Estimated by a model fitted to DFT

TaMoN(001) [P4/nmm] on a W(110) [Im-3m] substrate | ML-predicted r2SCAN+rVV10 | interfacial work of separation 2.92 J/m2
LaGa2(10-12) [P6/mmm] on a Sn(110) [I41/amd] substrate | ML-predicted r2SCAN+rVV10 | interfacial work of separation 1.94 J/m2
Pt(001) on Y2SiO5(001) (X2 oxyorthosilicate type) | ML-predicted r2SCAN+rVV10 (remark: this method failed a lab check: a work of adhesion's change between two substrates) | interfacial work of separation 1.16 J/m2
InGaP2(112) [P-4m2] [zincblende (110)] on a Si3Ge(112) [P-4m2] [diamond structure (110)] substrate | ML-predicted r2SCAN+rVV10 | interfacial work of separation 2.58 J/m2
Pd(111) [Fm-3m] on a Na(111) [Im-3m] substrate | ML-predicted r2SCAN+rVV10 | interfacial work of separation 1.96 J/m2
P63/mmc Ti2InN(0001) on P63/mmc Hf2S(0001) | ML-predicted r2SCAN+rVV10 | interfacial work of separation 4.09 J/m2
ScAlN2(010) [Pmc21] [wurtzite (10-10)] on a Sc2Te3(001) [Fddd] substrate | ML-predicted r2SCAN+rVV10 | interfacial work of separation 1.24 J/m2
OsP2(101) [Pnnm] on a LaCuOSe(102) [P4/nmm] substrate | ML-predicted r2SCAN+rVV10 | interfacial work of separation 1.21 J/m2
Fm-3m Rh(111) on I41md TaAs(001) | ML-predicted r2SCAN+rVV10 | interfacial work of separation 5.89 J/m2
YPt2(110) [Fd-3m] on a Dy2O3(110) [Ia-3] substrate | ML-predicted r2SCAN+rVV10 (remark: this method failed a lab check: work of separation) | interfacial work of separation 1.92 J/m2
Fd-3m HfMo2(100) on Fm-3m RbCl(100) | ML-predicted r2SCAN+rVV10 (remark: this method failed a lab check: work of separation) | interfacial work of separation 0.66 J/m2
Na(110) on MoC(10−10) (tungsten carbide type) | ML-predicted r2SCAN+rVV10 (remark: this method has passed no lab check, and failed one on pairs that react) | interfacial work of separation 1.78 J/m2